# Values estimated by a neural network (not calculations)

CaWO₄(001)/Ag(111) interface by ML-r²SCAN+rVV10 with HSE06 band edges -> electron injection barrier 1.13 eV
B₂O₃(011̄1)/Sb(0001) interface by ML-r²SCAN+rVV10 with HSE06 band edges -> electron injection barrier 3.17 eV
Bi₂O₃(010)/Au(001) interface by ML-r²SCAN+rVV10 with HSE06 band edges -> electron injection barrier 1.68 eV
NaF(001)/RuAl(110) interface by ML-r²SCAN+rVV10 with HSE06 band edges -> electron injection barrier 3.68 eV
AlN(101̄0)/Hf(0001) interface by ML-r²SCAN+rVV10 with HSE06 band edges -> electron injection barrier 2.50 eV
La-terminated La₂SiO₅(010)/Pb(001) interface by ML-r²SCAN+rVV10 with HSE06 band edges -> electron injection barrier 2.48 eV
CaWO₄(001)/Mo(110) interface by ML-r²SCAN+rVV10 with HSE06 band edges -> electron injection barrier 1.26 eV
rutile-structured GeO₂(100)/CuAu(101) interface by ML-r²SCAN+rVV10 with HSE06 band edges -> electron injection barrier -0.24 eV
Sn(100) on ZnO(11−20) (wurtzite structure) by ML-r²SCAN+rVV10 with HSE06 band edges -> electron injection barrier -0.14 eV
Nb₂O₅(110)/Tl(0001) interface by ML-r²SCAN+rVV10 with HSE06 band edges -> electron injection barrier 0.93 eV
Li₂O(110)/Au(001) interface by ML-r²SCAN+rVV10 with HSE06 band edges -> electron injection barrier 4.20 eV
KMgF₃(110)/NiAl(110) interface by ML-r²SCAN+rVV10 with HSE06 band edges -> electron injection barrier 3.09 eV
bixbyite-structured In₂O₃(110)/K(110) interface by ML-r²SCAN+rVV10 with HSE06 band edges -> electron injection barrier -0.56 eV
AlF₃(112̄0)/Ti(0001) interface by ML-r²SCAN+rVV10 with HSE06 band edges -> electron injection barrier 3.15 eV
Hf-terminated SrHfO₃(101)/La(111) interface by ML-r²SCAN+rVV10 with HSE06 band edges -> electron injection barrier 1.21 eV
LaInO₃(001)/W(110) interface by ML-r²SCAN+rVV10 with HSE06 band edges -> electron injection barrier 0.89 eV
Li₃PO₄(110)/Sb(0001) interface by ML-r²SCAN+rVV10 with HSE06 band edges -> electron injection barrier 5.33 eV
HfSiO₄(101)/Os(0001) interface by ML-r²SCAN+rVV10 with HSE06 band edges -> electron injection barrier 3.99 eV
MgTiO₃(101̄4)/Au(111) interface by ML-r²SCAN+rVV10 with HSE06 band edges -> electron injection barrier 1.78 eV
Mo(110) on HfGeO4(001) (scheelite structure) by ML-r²SCAN+rVV10 with HSE06 band edges -> electron injection barrier 1.95 eV
Ir(001) on LiYF4(112) (scheelite structure) by ML-r²SCAN+rVV10 with HSE06 band edges -> electron injection barrier 4.86 eV
ScPO₄(100)/Mo(110) interface by ML-r²SCAN+rVV10 with HSE06 band edges -> electron injection barrier 1.97 eV
Sn(100) on ZnWO4(010) (wolframite structure) by ML-r²SCAN+rVV10 with HSE06 band edges -> electron injection barrier 0.56 eV
Y₂Si₂O₇(111)/Co(0001) interface by ML-r²SCAN+rVV10 with HSE06 band edges -> electron injection barrier 2.46 eV
V(110) on SnO2(110) (rutile structure) by ML-r²SCAN+rVV10 with HSE06 band edges -> electron injection barrier -0.49 eV
Ir(001) on NaTaO3(120) (orthorhombic perovskite structure) by ML-r²SCAN+rVV10 with HSE06 band edges -> electron injection barrier 0.86 eV
YF₃(010)/Ga(010) interface by ML-r²SCAN+rVV10 with HSE06 band edges -> electron injection barrier 4.06 eV
LiF(110)/Sb(0001) interface by ML-r²SCAN+rVV10 with HSE06 band edges -> electron injection barrier 6.35 eV
Sc₂O₃(110)/CuAu(101) interface by ML-r²SCAN+rVV10 with HSE06 band edges -> electron injection barrier 2.69 eV
SrO(001)/Al(001) interface by ML-r²SCAN+rVV10 with HSE06 band edges -> electron injection barrier 1.36 eV
LaInO₃(100)/Au(001) interface by ML-r²SCAN+rVV10 with HSE06 band edges -> electron injection barrier 2.03 eV
MgO(001)/Bi(0001) interface by ML-r²SCAN+rVV10 with HSE06 band edges -> electron injection barrier 4.19 eV